Machine-learning estimates, not calculations

* monoclinic HfO₂, Te-vacancy pair (Te(O)–V(O)): ML-predicted HSE E_b (energy cost of separating the pair) for Fermi level in the middle of the gap 1.82 eV